Learned estimates of DFT results for materials that may not exist (not simulated directly).

formula & theory & remark & W_sep [J/m2] \\
\hline
Cmcm CaPtO3(110) on I4/mcm Co2B(101) & ML-r²SCAN+rVV10 & this method failed a lab check & 3.62 \\
cubic LiCl(100)/hexagonal La(0001) interface & ML-r²SCAN+rVV10 & this method failed a lab check & 0.53 \\
fcc Pt(111)/rhombohedral LiNbO3(11-20) interface & ML-r²SCAN+rVV10 & this method failed a lab check & 1.26 \\
hexagonal InGaO3(11-20)/tetragonal LaOF(100) interface & ML-r²SCAN+rVV10 & this method failed a lab check & 1.71 \\
hexagonal NiAs(10-10)/cubic Gd2O3(110) interface & ML-r²SCAN+rVV10 & this method failed a lab check & 0.99 \\
hexagonal Ti2AlC(0001)/orthorhombic Ba2PdF6(100) interface & ML-r²SCAN+rVV10 & this method failed a lab check & 3.48 \\
orthorhombic Zr3N4(101)/tetragonal ZnSiAs2(100) interface & ML-r²SCAN+rVV10 & this method failed a lab check & 1.42 \\
P21212 As2SO6(001) on P63/mcm Y5Ge3(0001) & ML-r²SCAN+rVV10 & this method failed a lab check & 3.51 \\
α-MoGe2(100)/cubic BaF2(111) interface & ML-r²SCAN+rVV10 & this method failed a lab check & 0.60 \\
cubic HfB12(110)/orthorhombic Ba2ZnSb2(010) interface & ML-r²SCAN+rVV10 & this method failed a lab check & 1.35 \\
P41212 MgAs4(100) on P42/nmc ZrO2(100) & ML-r²SCAN+rVV10 & this method failed a lab check & 0.81 \\
Fm-3m Ca(111) on I4/mmm Ca4Bi2O(001), fit 2 & ML-r²SCAN+rVV10 & this method failed a lab check & 0.73 \\
tetragonal BaTiO3(100)/trigonal CdAs2O6(10-12) interface & ML-r²SCAN+rVV10 & this method failed a lab check & 1.37 \\
cubic LaB6(111)/orthorhombic BaZnOS(010) interface & ML-r²SCAN+rVV10 & this method failed a lab check & 0.55 \\
orthorhombic SiSe2(110)/pyrochlore La2Zr2O7(110) interface & ML-r²SCAN+rVV10 & this method failed a lab check & 0.24 \\
I41/amd YSi2(001) on P6/mmm ScB2(10-11) & ML-r²SCAN+rVV10 & this method failed a lab check & 2.53 \\